{"formula": "yttrium manganese indium selenide YMnInSe₃", "sg": "P2₁/m, no. 11", "xc": "ML-DFT-r2SCAN", "polaron binding energy for holes [meV]": 42}
{"formula": "cadmium strontium magnesium fluoride Cd₃SrMg₄F₁₆", "sg": "Cm, no. 8", "case": "at 300 K", "xc": "ML-DFT-r2SCAN", "lattice thermal diffusivity [mm²/s]": 0.6}
{"formula": "CaMgAuPt intermetallic", "sg": "Amm2, no. 38", "xc": "ML-DFT-r2SCAN", "interband contribution to ε2 at 1.5 eV": 21}
{"formula": "zirconium platinum boride ZrPt₂B₄", "sg": "Immm, no. 71", "xc": "ML-DFT-r2SCAN", "solar energy absorption of an opaque layer [%]": 46}
{"formula": "gallium barium oxide Ga₄BaO₇", "sg": "Pmn2₁, no. 31", "case": "Ga_Ba", "xc": "ML-DFT-HSE06", "remark": "further charges may be stable", "(0/-) level's depth below the conduction band minimum [eV]": 1.4}
{"formula": "La₄Sc₃Ga₂Fe₁₂Cu₉", "sg": "P4/mmm, no. 123", "xc": "ML-DFT-r2SCAN", "reflectivity at the bottom of the spectral dip [%]": 49}
{"formula": "HfNb₄Sn₃Te₄Se₁₂", "sg": "P1̄, no. 2", "xc": "ML-rev-vdW-DF2", "N(EF) [per eV per atom]": 0.37}
{"formula": "barium bismuth bromide Ba₃BiBr₃", "sg": "Pm3̄m, no. 221", "xc": "ML-r2SCAN+rVV10 shifted to the HSE06 gap", "refractive index at 589 nm": 2.5}
{"formula": "Sc₂MgAu₂ intermetallic", "sg": "P4/mbm, no. 127", "xc": "ML-DFT-r2SCAN", "V/N [Å^3/atom]": 20}
{"formula": "TiCoRh₂ intermetallic", "sg": "I4/mmm, no. 139", "xc": "ML-DFT-r2SCAN", "electrical resistivity times electron mean free path (ρ·λ) for transport along the best axis [×10⁻¹⁶ Ω m²]": 9}
{"formula": "lanthanum titanium oxide La₂TiO₄", "sg": "F4̄3m, no. 216", "xc": "ML-DFT-r2SCAN", "V/N [Å^3/atom]": 17}
{"formula": "Y₃Mg₄In₂GaSi₂", "sg": "Pmma, no. 51", "xc": "ML-DFT-r2SCAN", "spectral reflectance R(λ) at 633 nm [%]": 57}